YSc2 (131) (space group Fddd, No. 70) by ML-r²SCAN+rVV10 -> E_surf 1.2 J m-2
KSc2PaAs4 (space group R-3m), (01-18) surface by ML-r²SCAN -> E_surf 0.6 J m-2
Pd5As4 (100) (space group Cmce, No. 64) by ML-r²SCAN -> E_surf 0.7 J m-2
RbHg2B2F11 (space group P1), (10-1) surface by ML-r²SCAN -> E_surf 0.2 J m-2
(SF6)(F2) (space group P-1, No. 2), (01-1) face by ML-r²SCAN+rVV10 -> E_surf 0.1 J m-2
LiIn5Se8 (110) (space group F-43m, No. 216) by ML-r²SCAN+rVV10 -> E_surf 0.5 J m-2
PdZr11O24 (001) (space group C2, No. 5) by ML-r²SCAN -> E_surf 1.4 J m-2
W4MoGe3 (space group I4/mcm), (101) surface by ML-r²SCAN -> E_surf 1.6 J m-2
CsPd2Se2 (101) (space group I4/mmm, No. 139) by ML-r²SCAN -> E_surf 0.4 J m-2
Sb3InB (space group Pm-3m), (111) surface by ML-r²SCAN -> E_surf 0.2 J m-2
Mg3Ag4Ga2 (010) (space group C2/m, No. 12) by ML-r²SCAN -> E_surf 0.9 J m-2
MgV3Cr6CdGe3S20 (311) (space group C2/c, No. 15) by ML-r²SCAN -> E_surf 0.6 J m-2